Compound, Space group, Method, Interband ε2 (5 eV)
Nb2V3Ni, P63/mmc, ML-r²SCAN, 12.3